Properties predicted by machine learning for materials that may not exist (not simulated directly):

Compound, Symmetry, Functional, E_vac − E_VBM [eV]
Mg2Cd3O2N2(0001), R-3m, ML-r2SCAN meta-GGA, 4.57